Estimates from a network trained on simulations for known or invented materials (not calculations)

We ran ML-r²SCAN on Pd2In2Al in #164 and found that its lowest-energy plasmon is 13 eV. When SrY2Ag6 in #8 is calculated with ML-r²SCAN, the lowest-energy plasmon is 10 eV. We ran ML-r²SCAN on Ca2NiAgC in P4/mmm and found that its lowest-energy plasmon is 9 eV. When GaRh2 in #62 is calculated with ML-r²SCAN, the lowest-energy plasmon is 20 eV. When CaZn6FeCo5Os in #156 is calculated with ML-r²SCAN, the lowest-energy plasmon is 14 eV. We ran ML-r2SCAN+rVV10 on La6Pt2Se3S in #12 and found that its lowest-energy plasmon is 12 eV. When Mo3Cu2Ti3 in #63 is calculated with ML-r²SCAN, the lowest-energy plasmon is 13 eV. When Hf2Ir3Al in P4/mmm is calculated with ML-r²SCAN, the lowest-energy plasmon is 18 eV. We ran ML-r²SCAN on RaMg4Fe16HgIr3 in #123 and found that its lowest-energy plasmon is 13 eV. We ran ML-r²SCAN on BaTe2ZnIn in #119 and found that its lowest-energy plasmon is 10 eV. We ran ML-r²SCAN on Zr4AuSr in #123 and found that its lowest-energy plasmon is 13 eV. When YPd2Sn2 in #139 is calculated with ML-r²SCAN, the lowest-energy plasmon is 13 eV. When La3Bi2Se6 in #166 is calculated with ML-r2SCAN+rVV10, the lowest-energy plasmon is 11 eV. We ran ML-r²SCAN on MoGaAl in #43 and found that its lowest-energy plasmon is 19 eV. When MgNi2Zn5 in Immm is calculated with ML-r²SCAN, the lowest-energy plasmon is 13 eV. When Ta18Nb7FeMo6 in P4/mmm is calculated with ML-r²SCAN, the lowest-energy plasmon is 19 eV.